{"formula": "Cd3HgTe4", "sg": "I-42m", "case": "Te vacancy, growth conditions most conducive to defect formation", "xc": "ML-r2SCAN+rVV10 with HSE06 band edges", "remark": "further charges may be stable", "formation energy with the Fermi level at midgap [eV]": 1.7}
{"formula": "InS", "sg": "Pnnm", "case": "F replacing S, growth conditions most conducive to defect formation", "xc": "ML-r2SCAN with HSE06 band edges", "remark": "further charges may be stable", "formation energy with the Fermi level at midgap [eV]": 0.5}
{"formula": "PbSe", "sg": "Fm-3m", "case": "Ca replacing Pb, growth conditions most conducive to defect formation", "xc": "ML-r2SCAN+rVV10 with HSE06 band edges", "remark": "further charges may be stable", "formation energy with the Fermi level at midgap [eV]": 0.1}
{"formula": "CuInW2O8", "sg": "C2/c", "case": "C replacing O, growth conditions most conducive to defect formation", "xc": "ML-r2SCAN with HSE06 band edges", "remark": "further charges may be stable", "formation energy with the Fermi level at midgap [eV]": 5.4}
{"formula": "LaGaO3", "sg": "Pnma", "case": "N replacing O, growth conditions most conducive to defect formation", "xc": "ML-r2SCAN with HSE06 band edges", "remark": "further charges may be stable", "formation energy with the Fermi level at midgap [eV]": 2.1}
{"formula": "Al2O5", "sg": "Cc", "case": "H at an interstitial site", "xc": "an ML model of the study of a defect (r2SCAN+rVV10, against HSE06's band edges)", "remark": "further charges may be stable", "energy of formation of the defect with the Fermi energy at the gap centre, in the growth limit that favours it [eV]": 0.3}
{"formula": "Y2OS2", "sg": "P21/c", "case": "S self-interstitial, growth conditions most conducive to defect formation", "xc": "ML-r2SCAN with HSE06 band edges", "remark": "further charges may be stable", "formation energy with the Fermi level at midgap [eV]": 1.6}
{"formula": "Al4Ga3B2Sb9", "sg": "P-1", "case": "C replacing Sb, growth conditions most conducive to defect formation", "xc": "ML-r2SCAN+rVV10 with HSE06 band edges", "remark": "further charges may be stable", "formation energy with the Fermi level at midgap [eV]": 2.2}